Machine-learning estimates, not calculations

* monoclinic ZrO₂, complex formed by yttrium substituting for zirconium and an oxygen self-interstitial: ML-DFT-HSE06 binding energy (positive if they attract) (between neutral defects) 1.01 eV